Calculated results with some random noise added

We ran approximate HSE06 on a V_O vacancy in HfO2 (space group Pca21) and found that its transition level above valence band (-1/-2) is 5.23 eV.
When a single Sc atom replacing Al in the first coordination shell of an extra N atom between lattice sites in w-AlN is calculated with approximate HSE06, the thermodynamic +2/+1 level above the valence band is 0.63 eV.
We ran approximate HSE06 on the Si_Zn-Sn_Zn complex in wurtzite ZnO (remark: Si_Zn–Sn_Zn(+4) may not be converged) and found that its +4/+2 level, VBM-referenced is 1.74 eV.
We ran approximate HSE06 on a complex of a Mg atom occupying an Al site and Zn replacing an Al atom in α-Al2O3 and found that its 0/-1 level relative to the VBM is 1.07 eV.
When the nearest-neighbour pair of Mg substituting for Ga and the Mn_Ga substitutional defect in wurtzite GaN is calculated with approximate HSE06, the ε(0/-1) referenced to the valence band edge is 1.14 eV.
We ran approximate HSE06 on a C_O substitution paired with Sr at a Zr site in monoclinic ZrO2 and found that its thermodynamic charge transition level (0/-1) from the valence band is 3.61 eV.
We ran approximate HSE06 on La substituting for Hf paired with Ta on the Hf site in Hf0.5Zr0.5O2 in hafnia's polar orthorhombic form, with Hf and Zr in alternate (001) planes and found that its thermodynamic +1/0 level above the valence band is 0.42 eV.
We ran approximate HSE06 on carbon substituting for nitrogen paired with oxygen replacing a nitrogen atom in beta-Si3N4 and found that its +2/+1 level, VBM-referenced is 0.7 eV.
We ran approximate HSE06 on interstitial O in InGaZnO4 (space group P2/m) (an ordered alloy) and found that its +1/0 charge-state transition energy above the VBM is 1.03 eV.
When a single Sn atom replacing Ga with S at a site normally held by O as its nearest neighbour in β-Ga2O3 is calculated with approximate HSE06, the +3/+1 charge-state transition energy above the VBM is 0.64 eV.
We ran approximate HSE06 hybrid DFT on Si-site vanadium complexed with the H interstitial in 4H-SiC and found that its (+2/+1) thermodynamic transition level above the valence band edge is 0.31 eV.
When the Ni_i defect next to the In_Si substitutional defect in diamond cubic Si (space group Fd-3m) is calculated with approximate HSE06, the 0/-1 thermodynamic level (from VBM) is 0.89 eV.
When an Al_In substitution next to substitutional N on the O sublattice in bixbyite In2O3 is calculated with approximate HSE06, the 0/-1 charge-state transition energy above the VBM is 2.22 eV.